Estimates from a network trained on simulations for real and hypothetical materials.

When Ru in Co at 700 K is calculated with ML-r²SCAN, the free energy of segregation to grain boundaries is -0.23 eV.
When a neutral S vacancy in Ag2Cr3TaS8 [P2/m] (S-rich) is calculated with ML-DFT-LDA, the formation energy is 2.07 eV.
We ran ML-r²SCAN on tetragonal FGaO [P4/nmm] and found that its electronic permittivity is 3.02.
We ran ML-r²SCAN on Hf3N4H [P3] and found that its formation energy is -1.57 eV per atom.
We ran ML-r²SCAN on Na2CeCdO4 [P2/m] and found that its formation energy is -2.34 eV per atom.
When monoclinic Bi4Ga4K3 [C2/m] is calculated with ML-r²SCAN, the resistivity at 300 K is 149 μΩ cm.
We ran ML-r²SCAN on rhombohedral Be9C13Nb6Y6 [R3] and found that its shear modulus is 139 GPa.
We ran ML-RPBE on the (0001) surface of La2Ir3Cu [R-3m] and found that its adsorption energy of N by RPBE is -1.05 eV.